Machine-learning estimates, not calculations

At the ML-r2SCAN+rVV10 level, trigonal SiO₂(10-11) deposited on tetragonal Ca₄Sb₂O(001) shows a work of separation of 1.65 J/m².
At the ML-r2SCAN+rVV10 level, orthorhombic TiGe₂(111) deposited on cubic ZrRu(110) shows a work of separation of 3.08 J/m².
At the ML-r2SCAN+rVV10 level, WC-type ZrTe(10-11) deposited on orthorhombic Pd₇Se₄(010) shows a work of separation of 2.76 J/m².
According to ML-r2SCAN+rVV10, orthorhombic TiSi(001) deposited on orthorhombic KCuO₂(010) (remark: this method failed a lab check: work of separation) has a work of separation of 1.34 J/m².
At the ML-r2SCAN+rVV10 level, a film of Sc(0001) on In₂O₃(01−12) (corundum type) (remark: this method failed a lab check: a work of adhesion's change between two substrates) shows a work of separation of 5.57 J/m².
At the ML-r2SCAN+rVV10 level, orthorhombic Y₄C₅(010) deposited on CrB-type NiB(111) shows a work of separation of 2.82 J/m².
According to ML-r2SCAN+rVV10, tetragonal HfH₂(101) deposited on trigonal CaCd₂Sb₂(10-11) (remark: this method failed a lab check: work of separation) has a work of separation of 0.89 J/m².
According to ML-r2SCAN+rVV10, cubic LaPd₃(111) deposited on hexagonal Cr₂AlC(0001) has a work of separation of 3.22 J/m².
According to ML-r2SCAN+rVV10, hexagonal Cr₂AlC(0001) deposited on cubic YH₂(110) has a work of separation of 2.03 J/m².
According to ML-r2SCAN+rVV10, hexagonal NbSi₂(0001) deposited on hexagonal Ru(10-11) has a work of separation of 5.46 J/m².
According to ML-r2SCAN+rVV10, trigonal HfSe₂(0001) deposited on post-perovskite CaPtO₃(010) has a work of separation of 0.96 J/m².
At the ML-r2SCAN+rVV10 level, hexagonal TiB₂(0001) deposited on hexagonal Hf₅Si₃(0001) shows a work of separation of 4.8 J/m².
At the ML-r2SCAN+rVV10 level, antifluorite Ir₂P(110) deposited on hexagonal Zr₅Ge₃(10-10) shows a work of separation of 4.46 J/m².
At the ML-r2SCAN+rVV10 level, hexagonal PtSn(10-10) deposited on tetragonal PdHg(110) shows a work of separation of 1.72 J/m².
According to ML-r2SCAN+rVV10, R-3m Bi(0001) on R-3m Al4C3(0001) (remark: this method failed a lab check: work of separation) has a work of separation of 0.44 J/m².
According to ML-r2SCAN+rVV10, orthorhombic TiSi(210) deposited on monoclinic MgWO₄(010) (remark: this method failed a lab check: work of separation) has a work of separation of 0.79 J/m².
According to ML-r2SCAN+rVV10, P63/mmc Ru(10-10) on Fm-3m LiBr(100) (remark: this method failed a lab check: work of separation) has a work of separation of 0.77 J/m².
At the ML-r2SCAN+rVV10 level, tetragonal TiAlN₂(110) [rock salt (100)] deposited on tetragonal Hf₂Si(001) shows a work of separation of 3.26 J/m².
According to ML-r2SCAN+rVV10, Imm2 Cu2GeTe3(121) on Pmn21 WTe2(001) has a work of separation of 0.23 J/m².
At the ML-r2SCAN+rVV10 level, a film of TiAl(101) on Ti-terminated 211 MAX-structured Ti₂GaC(0001) (remark: this method has passed no lab check, and failed one on pairs that react) shows a work of separation of 4.03 J/m².
At the ML-r2SCAN+rVV10 level, ζ-Fe2N-type V₂C(110) deposited on hexagonal MoSe₂(0001) (remark: this method failed a lab check: work of separation) shows a work of separation of 1.84 J/m².
At the ML-r2SCAN+rVV10 level, B2 PrCd(110) deposited on hexagonal CuScO₂(11-20) (remark: this method failed a lab check: work of separation) shows a work of separation of 1.71 J/m².
According to ML-r2SCAN+rVV10, P4/mmm TaRu(101) on Fm-3m Tl2PtCl6(100) (remark: this method failed a lab check: work of separation) has a work of separation of 0.92 J/m².
At the ML-r2SCAN+rVV10 level, TiAl3-type NbGa₃(001) deposited on hexagonal Hf(10-10) shows a work of separation of 3.75 J/m².
At the ML-r2SCAN+rVV10 level, orthorhombic ZrGe₂(010) deposited on MgCu2-type NdPt₂(110) shows a work of separation of 3.28 J/m².
At the ML-r2SCAN+rVV10 level, P63/mmc Pt2Si3(10-10) on I4/mmm In(101) shows a work of separation of 1.36 J/m².
According to ML-r2SCAN+rVV10, P2/c LuTaO4(010) on I41/a AgTcO4(112) has a work of separation of 0.71 J/m².
At the ML-r2SCAN+rVV10 level, cubic BAs(110) deposited on cubic Rb₂S(110) shows a work of separation of 0.38 J/m².
At the ML-r2SCAN+rVV10 level, tetragonal V₈N(110) deposited on cubic CdSe(100) (remark: this method failed a lab check: work of separation) shows a work of separation of 2.71 J/m².
At the ML-r2SCAN+rVV10 level, delafossite PtCoO₂(01-12) deposited on cubic RuAl(100) shows a work of separation of 3.27 J/m².
At the ML-r2SCAN+rVV10 level, tetragonal MnIr(112) deposited on hexagonal TaSi₂(10-10) shows a work of separation of 4.48 J/m².
At the ML-r2SCAN+rVV10 level, cubic ZrRh₃(110) deposited on antifluorite Na₂O(110) (remark: this method failed a lab check: work of separation) shows a work of separation of 2.7 J/m².